Estimates for ideal, clean interfaces

With surrogate r²SCAN+rVV10, we obtain for Pm-3m TiTc(111) on P-3m1 Ho2O2Se(0001) (remark: this method failed a lab check: work of separation) an interfacial work of separation of 2 J/m².
Calculations on Al(110) (Fm-3m) on BaSiF₆(10-10) (R-3m) with surrogate r²SCAN+rVV10 (remark: this method failed a lab check: work of separation) yield an interfacial work of separation of 0.25 J/m².
Calculations on Co₂MnGa(110) (Fm-3m) on Y₂BiO₂(001) (I4/mmm) with surrogate r²SCAN+rVV10 yield an interfacial work of separation of 2.7 J/m².
With surrogate r²SCAN+rVV10, we obtain for PdCu₃(100) (Pm-3m) on HfN(100) (Fm-3m) an interfacial work of separation of 2.88 J/m².
With surrogate r²SCAN+rVV10, we obtain for RbH(110) (Fm-3m) on AlSb(100) (F-43m) an interfacial work of separation of 1.19 J/m².
With surrogate r²SCAN+rVV10, we obtain for HfGe₂(021) (Cmcm) on YPt₃(110) (Pm-3m) an interfacial work of separation of 3.86 J/m².
Calculations on ZrB₁₂(110) (Fm-3m) on Sr₃SiO(100) (Pnma) with surrogate r²SCAN+rVV10 (remark: this method failed a lab check: work of separation) yield an interfacial work of separation of 2.26 J/m².
Calculations on Fddd TiSi2(001) on I4/mmm Mn2Au(110) with surrogate r²SCAN+rVV10 yield an interfacial work of separation of 3.38 J/m².
Calculations on YPd₃(110) (Pm-3m) on Mo₃Ge(110) (Pm-3n) with surrogate r²SCAN+rVV10 yield an interfacial work of separation of 4.35 J/m².
Calculations on LuIr₂(111) (Fd-3m) on LiTl(100) (Pm-3m) with surrogate r²SCAN+rVV10 yield an interfacial work of separation of 2.56 J/m².
With surrogate r²SCAN+rVV10, we obtain for Sm(0001) (P6₃/mmc) on HoRh(111) (Pm-3m) an interfacial work of separation of 3.16 J/m².
Calculations on Fm-3m ThP(100) on Fm-3m Al(100) with surrogate r²SCAN+rVV10 yield an interfacial work of separation of 1.41 J/m².
With surrogate r²SCAN+rVV10, we obtain for SrTiO₃(100) (Pm-3m) on CaHBr(001) (P4/nmm) an interfacial work of separation of 0.4 J/m².
Calculations on Nb(110) (Im-3m) on DyH₂(111) (Fm-3m) with surrogate r²SCAN+rVV10 yield an interfacial work of separation of 2.3 J/m².
With surrogate r²SCAN+rVV10, we obtain for Pt(111) (Fm-3m) on V₂Se₉(110) (C2/c) (remark: this method failed a lab check: work of separation) an interfacial work of separation of 1.51 J/m².
Calculations on W(110) (Im-3m) on YSi₂(101) (I4₁/amd) with surrogate r²SCAN+rVV10 yield an interfacial work of separation of 3.68 J/m².
Calculations on TaSe₃(10-2) (P2₁/m) on Cu(100) (Fm-3m) with surrogate r²SCAN+rVV10 yield an interfacial work of separation of 1.42 J/m².
With surrogate r²SCAN+rVV10, we obtain for Pm-3m TbZn(110) on I4/mmm BaO2(001) (remark: this method failed a lab check: work of separation) an interfacial work of separation of 4.19 J/m².
Calculations on TaSb₂(20-1) (C2/m) on ScAl₃(100) (Pm-3m) with surrogate r²SCAN+rVV10 yield an interfacial work of separation of 1.67 J/m².
Calculations on K₂PdCl₆(110) (Fm-3m) on AlAs(110) (F-43m) with surrogate r²SCAN+rVV10 yield an interfacial work of separation of 0.8 J/m².
Calculations on NiB(010) (Cmcm) on YbIn(100) (Pm-3m) with surrogate r²SCAN+rVV10 yield an interfacial work of separation of 2.51 J/m².
Calculations on TaTe₂(20-1) (C2/m) on ScS(100) (Fm-3m) with surrogate r²SCAN+rVV10 yield an interfacial work of separation of 0.69 J/m².
With surrogate r²SCAN+rVV10, we obtain for NiSi(111) (Pnma) on Nb₂B₃(010) (Cmcm) an interfacial work of separation of 4.5 J/m².
Calculations on Rh(111) on RhSi(001) with surrogate r²SCAN+rVV10 (remark: this method has passed no lab check, and failed one on pairs that react) yield an interfacial work of separation of 3.94 J/m².